# Surrogate-model predictions for possibly hypothetical materials (not simulated directly)

| compound | symmetry | functional | remark | highest zone-center phonon [cm-1] |
|---|---|---|---|---|
| GaZnCaH₇ | P1̄ | ML-r2SCAN meta-GGA | without LO-TO splitting | 1948 |
| AlBiB2Pb2O8 | P1 | ML-r2SCAN meta-GGA | without LO-TO splitting | 1253 |
| UTl₂NaSe₄ | P1̄ | ML-r²SCAN+rVV10 | without LO-TO splitting | 212 |
| CsNO₂ | P2₁/c | ML-r²SCAN+rVV10 | without LO-TO splitting | 1393 |
| MnRh2Se4 | Fd-3m | ML-r2SCAN meta-GGA | without LO-TO splitting | 262 |
| BiHoO₃ | Pnma | ML-r²SCAN+U | without LO-TO splitting | 583 |
| PdLuNaO₃ | C2/m | ML-r2SCAN meta-GGA | without LO-TO splitting | 656 |
| NaYP2S6 | P-1 | ML-r2SCAN meta-GGA | without LO-TO splitting | 619 |
| LaGa2BO6 | Pna21 | ML-PBE0 | without LO-TO splitting | 1148 |
| BaGeSe3 | P21/c | ML-r²SCAN+rVV10 | without LO-TO splitting | 315 |
| TaCa₆O₈ | Fm3̄m | ML-r2SCAN meta-GGA | without LO-TO splitting | 600 |
| CsGa3 | I-4m2 | ML-r2SCAN meta-GGA | without LO-TO splitting | 261 |